Calculated results with some random noise added

approximate HSE06 hybrid DFT gives the O–Ti complex (O$_{\mathrm{i}}$–Ti$_{\mathrm{Hf}}$) in o-HfO$_2$ (#29) an E$_b$ (neutral defects, isolated defects minus complex) of 0.57 eV.